| formula | space group | case | functional | remark | result |
|---|---|---|---|---|---|
| film of rhombohedral Pt3Te4(0001) on orthorhombic CaZrO3(010), coincidence cell 2 | - | - | ML-r2SCAN+rVV10 with HSE06 band edges | this method failed a lab check | n-type barrier height 3.36 eV |
| ScCrS3(0001) | P6322 | from the bulk band edges | ML-DFT-r2SCAN | - | ionization energy 5.77 eV |
| monolayer InSe on Zn(0001) | - | - | ML-r2SCAN+rVV10 | - | work per unit area to rigidly separate the interface 0.35 J/m^2 |
| In7Bi2Te7C8 | P-6m2 | - | ML-r2SCAN+rVV10 | - | bulk modulus 39.6 GPa |
| Ibam Ba2ZnAs2(010) on Fm-3m GeTe(111) | - | - | ML-r2SCAN+rVV10 with HSE06 band edges | - | barrier height for holes going from the film to the substrate -0.44 eV |
| film of cubic LaSb(100) on cubic SrTiO3(100) | - | - | ML-r2SCAN+rVV10 with HSE06 band edges | this method failed a lab check | n-type barrier height 0.20 eV |
| amorphous tin zinc gallium oxide (Sn0.55Zn0.23Ga0.22O1.66) | - | - | ML-r2SCAN+rVV10 | a learned potential made the glass | gravimetric density 6.20 g/cm3 |
| Sr4N2HI(10-14) | R-3m | from the bulk band edges | ML-DFT-HSE06 | - | ionization energy 3.79 eV |
| cubic NaCl(100)/trigonal GeO2(10-10) heterointerface | - | - | ML-r2SCAN+rVV10 with HSE06 band edges | - | barrier height for holes going from the film to the substrate 0.70 eV |
| SeO3 | I-42d | - | ML-HSEsol | - | estimated E_gap 4.92 eV |
| TiAu2 | I4/mmm | Au_Ti + Ti_Au antisite pair, charge: 0 | ML-DFT-r2SCAN | - | energy required to interchange two atoms on nearby lattice sites 1.93 eV |
| AgSn3Se6(10-14) | R3 | - | ML-RPBE | - | E_ads of CO (RPBE) -0.12 eV |
| KSc(SeO4)2 | C2/m | evaluated at temperature T = 300 K | ML-DFT-r2SCAN | - | κ_lat without phonon-isotope scattering 1.17 W m-1 K-1 |
| C6H8AgN3O2 | P-1 | - | ML-TASK | - | estimated E_gap 3.73 eV |
| YIr2 contact on 4H-SiC(0001) | - | - | ML-DFT-r2SCAN | - | interfacial energy γ 1.25 J/m^2 |
| Y-Ti-B metallic glass (13 at.% Ti and 7 at.% B, balance Y) | - | - | ML-DFT-r2SCAN | a learned potential made the glass | ΔE_f 0.12 eV/atom |
| Ba4AgSe3 | Pmmm | - | ML-r2SCAN+rVV10 | - | estimated E_gap 0.00 eV |
| ordered Hf1.5Zr0.5B | Fmm2 | - | ML-DFT-r2SCAN | - | room-temperature resistivity 46.0 micro-ohm cm |
| La3Mg2Pd4 | C2/m | Pd_La + La_Pd antisite pair, charge: 0 | ML-DFT-r2SCAN | - | energy required to interchange two atoms on nearby lattice sites 2.54 eV |
| Sr3Mg3As3H2F | Pm | - | ML-DFT-r2SCAN | - | hole mass 0.79 m_0 |
| Sc2Ag2C | R-3m | - | ML-DFT-r2SCAN | - | plasma energy ħω_p 3.43 eV |
| YSe3S4(211) | Pm-3n | - | ML-BEEF-vdW, on RPBE's structures | - | adsorption energy ΔE_ads of CO calculated with the BEEF-vdW functional -0.44 eV |
| amorphous Al31Se43Te26 | - | - | ML-r2SCAN+rVV10 | a learned potential made the glass | gravimetric density 4.38 g/cm3 |
| Ni4Y metallic glass | - | - | ML-DFT-r2SCAN | a learned potential made the glass | gravimetric density 7.74 g/cm3 |